# Estimates from a network trained on simulations for materials that may not exist (not calculations)

When CaPdGa2 [Cmcm] is calculated with ML-r²SCAN, the vibrational Helmholtz free energy at 298 K is -36 meV per atom.
We ran ML-r²SCAN on Al2Ru3Ti [P-3m1] and found that its vibrational Helmholtz free energy at 298 K is 8 meV per atom.
We ran ML-r2SCAN+U on AlScNiO4 [P4122] and found that its vibrational Helmholtz free energy at 298 K is 58 meV per atom.
We ran ML-r2SCAN+U on Ni6Cd4Zn5F30 [R-3m] and found that its vibrational Helmholtz free energy at 298 K is 14 meV per atom.
We ran ML-r²SCAN on KAuS2O8 [P21/c] and found that its vibrational Helmholtz free energy at 298 K is 55 meV per atom.
When FeNaPO4 [Pnma] is calculated with ML-r2SCAN+U, the vibrational Helmholtz free energy at 298 K is 55 meV per atom.
When ZnBe2Tm2Te3S3 [Immm] is calculated with ML-r²SCAN, the vibrational Helmholtz free energy at 298 K is -15 meV per atom.
When CdBa2H6 [P-3m1] is calculated with ML-r²SCAN, the vibrational Helmholtz free energy at 298 K is 79 meV per atom.